* InP/In0.25Al0.0625Ga0.6875P on GaSb(001): ML-HSE06 with spin–orbit coupling (remark: this method failed a lab check) barrier height for electrons going from InP to In0.25Al0.0625Ga0.6875P 0.08 eV